Estimated by a model fitted to DFT

Crystal  Case  Method  Result
monoclinic Ga2O3  one F atom in place of a host O atom with the La_Ga substitutional defect as its nearest neighbour  estimated HSE06  binding energy (attraction positive) for F_O(+1) + La_Ga(0) → F_O–La_Ga(+1) 0.25 eV
polar orthorhombic HfO2  complex of a single Be atom replacing Hf and the O interstitial at nearest-neighbour separation  ML-predicted HSE06  binding energy of the +1 complex 2.06 eV